These calculated values have been blurred a little, so none is exact

Q: What does approximate DFT-HSE06 give for Cl on O's site next to interstitial O in α-Al2O3 (space group R-3c)?
A: The transition level below conduction band (+1/-1) is 4.55 eV.

Task: estimate the approximate DFT-HSE06 result for an aluminum–beryllium defect pair (Al_C–Be_C) in carbon (C) (space group Fd-3m).
Answer: transition level below conduction band (0/-1) 4.07 eV